# Learned estimates of DFT results for real and hypothetical materials (not first-principles results)

1. RuPtBSi (No. 216): ML-r2SCAN reflectance at the dip minimum 39.3 %
2. Ca2IrZn6 (P-1): ML-r2SCAN reflectance at the dip minimum 54.5 %
3. Hf5Mn4Ir (P4/mmm): ML-r2SCAN reflectance at the dip minimum 46.3 %
4. TaBNi2 (No. 123): ML-r2SCAN reflectance at the dip minimum 43.4 %
5. Ca3Cu2Ta4 (C2/m): ML-r2SCAN reflectance at the dip minimum 45.7 %
6. La3Pd4Si2F2 (No. 164): ML-r2SCAN reflectance at the dip minimum 33.3 %
7. Ba3PtMg12 (P4/mmm): ML-r2SCAN reflectance at the dip minimum 62.1 %
8. EuGaCo2Ge3 (No. 115): ML-r2SCAN reflectance at the dip minimum 43.2 %
9. Zn2YHfBi4 (No. 10): ML-r2SCAN+rVV10 reflectance at the dip minimum 50.9 %
10. Ba2Pt2Ag (Immm): ML-r2SCAN reflectance at the dip minimum 38.3 %
11. CaCu2As2 (P4/nmm): ML-r2SCAN reflectance at the dip minimum 30.0 %
12. TaCuGa (No. 63): ML-r2SCAN reflectance at the dip minimum 45.5 %
13. Ta2NiRh5 (Pbam): ML-r2SCAN reflectance at the dip minimum 55.1 %
14. In2Ge5 (No. 166): ML-r2SCAN reflectance at the dip minimum 53.0 %
15. Y3Cu2Ge9 (Immm): ML-r2SCAN reflectance at the dip minimum 58.4 %
16. Zr4AuCoC2 (No. 187): ML-r2SCAN reflectance at the dip minimum 42.6 %
17. YHf4MgScCu (No. 194): ML-r2SCAN reflectance at the dip minimum 50.9 %
18. TaFeRhLa (No. 8): ML-r2SCAN reflectance at the dip minimum 50.4 %
19. SrZr9ScIn3Cu (No. 99): ML-r2SCAN reflectance at the dip minimum 49.4 %
20. Y6Sn4As20Ru30Au5 (P3m1): ML-r2SCAN reflectance at the dip minimum 45.4 %
21. BiPtSe (No. 198): ML-r2SCAN reflectance at the dip minimum 45.0 %
22. PoMgRu2Ge2 (No. 99): ML-r2SCAN reflectance at the dip minimum 41.4 %
23. Mg2Pt3Si (No. 65): ML-r2SCAN reflectance at the dip minimum 48.8 %
24. Mo5W3 (Cmmm): ML-r2SCAN reflectance at the dip minimum 53.9 %